Machine-learning estimates, not calculations

crystal  symmetry  case  theory  remark  (2+/+) charge transition level above the VBM [eV]
monoclinic hafnium(IV) oxide  P21/c, #14  Si_Hf-As_Hf associate  ML-predicted HSE  shallow levels aren't counted  0.56